Estimated by a model fitted to DFT

- germanium, complex of a Be atom at an interstitial site and a Cr_i interstitial: ML-HSE06 (remark: shallow levels aren't counted) transition level for +2/+1 relative to the VBM 0.13 eV
- wurtzite AlN, Mg on Al's site next to Mn on Al's site: ML-estimated HSE06 charge-conserving binding energy for Mg_Al(-1) + Mn_Al(+1) → Mg_Al–Mn_Al(0) 0.68 eV
- diamond cubic Si in Fd-3m, Ag on Si's site next to C on Si's site: ML-HSE06 binding energy of the pair in charge state -1 0.91 eV
- GaSb-I, Al_Ga-Si_Ga pair: surrogate HSE06 binding energy for E_F pinned at the valence band's top 0 eV